crystal, space group, method, ΔE_f [eV/atom]
BaMnSn2Ge2Se7, "C2/m, #12", ML-r2SCAN+rVV10, -0.73